The reference value for the ML-estimated lattice parameter of Zr0.48Ti0.52 [P6/mmm, hexagonal] is 4.171 Å.